Estimated by a model fitted to DFT

formula & case & method & remark & -3/-4 ionization level above the VBM [eV] \\
\hline
monoclinic HfO2 & Li on Hf's site next to Ti on Hf's site & ML-estimated HSE06 & shallow levels aren't counted & 4.62 \\